Estimates for ideal, clean interfaces

[estimated r2SCAN+rVV10] rhombohedral LaCuO2 (01-12) covered by orthorhombic Nb2B3 (010) (remark: this method failed a lab check: work of separation): work of separation per unit area = 2.24 J/m²
[estimated r2SCAN+rVV10] Sc (0001) in contact with B-ended NbB2 (0001) (remark: this method has passed no lab check, and failed one on pairs that react): interface separation energy = 6.57 J/m²
[estimated r2SCAN+rVV10] fluorite-type PtIn2 (111) covered by tetragonal W2B (001): work of separation per unit area = 2.96 J/m²
[estimated r2SCAN+rVV10] tetragonal Zr9S2 (001) covered by NaCl-type NdSb (100): work of separation per unit area = 1.91 J/m²
[estimated r2SCAN+rVV10] tetragonal FeGa3 (001) covered by cubic RuAl (110) (remark: this method failed a lab check: work of separation): work of separation per unit area = 3.31 J/m²
[estimated r2SCAN+rVV10] orthorhombic Ca2Si (100) covered by tetragonal CuAu (101) (remark: this method failed a lab check: work of separation): work of separation per unit area = 1.7 J/m²
[estimated r2SCAN+rVV10] Ce (111) in contact with YTaO4 (−111) (remark: this method failed a lab check: a work of adhesion's change between two substrates): interface separation energy = 1.63 J/m²
[estimated r2SCAN+rVV10] C15 LuIr2 (100) covered by hexagonal SrPd5 (10-10): work of separation per unit area = 4.17 J/m²
[estimated r2SCAN+rVV10] tetragonal HfO2 (101) covered by cubic K2SnCl6 (111): work of separation per unit area = 0.49 J/m²
[estimated r2SCAN+rVV10] hexagonal ZnO (0001)A covered by hexagonal GaN (0001)A: work of separation per unit area = 2.43 J/m²
[estimated r2SCAN+rVV10] tetragonal MnO2 (100) covered by cubic GaSb (100): work of separation per unit area = 1.26 J/m²
[estimated r2SCAN+rVV10] orthorhombic ZrSi (001) covered by monoclinic NbTe2 (20-1): work of separation per unit area = 1.13 J/m²
[estimated r2SCAN+rVV10] Td-WTe2 (001) covered by monoclinic CoGe (110): work of separation per unit area = 1.16 J/m²
[estimated r2SCAN+rVV10] tetragonal Nb21S8 (110) covered by tetragonal CuMnAs (100): work of separation per unit area = 2.9 J/m²
[estimated r2SCAN+rVV10] cubic CuI (110) covered by cubic SrCl2 (111): work of separation per unit area = 0.23 J/m²
[estimated r2SCAN+rVV10] tetragonal LuVO4 (110) covered by cubic HoTe (100) (remark: this method failed a lab check: work of separation): work of separation per unit area = 0.89 J/m²
[estimated r2SCAN+rVV10] trigonal SrZn2As2 (10-11) covered by orthorhombic CaCl2 (010): work of separation per unit area = 0.39 J/m²
[estimated r2SCAN+rVV10] rhombohedral RbHoSe2 (0001) covered by hexagonal Al5C3N (0001): work of separation per unit area = 0.21 J/m²
[estimated r2SCAN+rVV10] cubic Cu3NbSe4 (110) covered by cubic ZnAl2O4 (110): work of separation per unit area = 0.87 J/m²
[estimated r2SCAN+rVV10] trigonal ZrSe2 (0001) covered by cubic NdB6 (111) (remark: this method failed a lab check: work of separation): work of separation per unit area = 0.47 J/m²
[estimated r2SCAN+rVV10] orthorhombic YGe (111) covered by α-Al (100): work of separation per unit area = 1.79 J/m²
[estimated r2SCAN+rVV10] P-421c Pd4Se(001) on Fm-3m K2O(111) (remark: this method failed a lab check: work of separation): work of separation per unit area = 1.17 J/m²
[estimated r2SCAN+rVV10] rhombohedral Ba3Nb2O8 (0001) covered by cubic TiIr3 (111) (remark: this method failed a lab check: work of separation): work of separation per unit area = 0.48 J/m²
[estimated r2SCAN+rVV10] R32 Ni3Se2(01-12) on P63/mmc Co(0001): work of separation per unit area = 2.06 J/m²